Estimated by a model fitted to DFT

We ran ML-r2SCAN+rVV10 on CoAl(110) on Ga2O3(0001) (corundum structure) (remark: this method failed a lab check: a work of adhesion's change between two substrates) and found that its work of separation W_sep is 1.3 J/m^2.

We ran ML-r2SCAN+rVV10 on I4/mcm W5Si3(110) on Pm-3m SmRh(111) and found that its work of separation W_sep is 3.9 J/m^2.

When Pnma TiSi(001) on Im-3m Li(100) is calculated with ML-r2SCAN+rVV10, the work of separation W_sep is 1.8 J/m^2.

When C15 LuIr2(110) on top of cubic zirconia(110) is calculated with ML-r2SCAN+rVV10 (remark: this method failed a lab check: work of separation), the work of separation W_sep is 2 J/m^2.